| crystal | symmetry | case | method | remark | result |
|---|---|---|---|---|---|
| non-crystalline S-Sb-Ge (23 at.% Sb and 11 at.% Ge, balance S) | - | - | ML-r²SCAN+rVV10 | a learned potential made the glass | Young's modulus E 17 GPa |
| monoclinic TlH2LaO4 | P21/c | - | ML-r2SCAN meta-GGA | - | average electron effective mass 0.5 m0 |
| PtZn/GaN(10-10) | - | - | ML-r2SCAN meta-GGA | - | interfacial energy 1.7 J m-2 |
| monoclinic NiY2BaO5 | P2/c | - | ML-r2SCAN meta-GGA | without LO-TO splitting | maximum zone-center phonon frequency (no LO-TO splitting) 680 cm^-1 |
| non-crystalline S-As-Ge (27 at.% As and 5 at.% Ge, balance S) | - | - | ML-r²SCAN+rVV10 | a learned potential made the glass | mass per unit volume 2.8 g/cc |
| Sc2IrO5 | P2/m | - | ML-r2SCAN meta-GGA | - | estimated electronic band gap 0.0 eV |
| rhombohedral MgY2O2Se2 | R-3m | - | ML-r2SCAN meta-GGA | without LO-TO splitting | maximum zone-center phonon frequency (no LO-TO splitting) 532 cm^-1 |
| VRh3 on AlGaSb2(001) | - | - | ML-r²SCAN with HSE06 band edges | this method failed a lab check | electron injection barrier 0.6 eV |
| orthorhombic Ce2S3 | Pnma | for T = 300 K | ML-r²SCAN+rVV10 | - | isotopically pure lattice thermal conductivity 2.6 W/(m·K) |
| tetragonal AlLiGe2N4 | I-42m | temperature: 300 | ML-r2SCAN meta-GGA | - | mean κ_lat at 300 K with no phonon–isotope scattering (r2SCAN phonon BTE) 101 W/(m·K) |
| triclinic Al3PSe6 | P-1 | - | ML-r²SCAN and r²SCAN+rVV10 | - | low-frequency dielectric constant 9 |
| Ba9Ta7F53 | P1 | - | ML-r2SCAN meta-GGA | - | estimated electronic band gap 5.7 eV |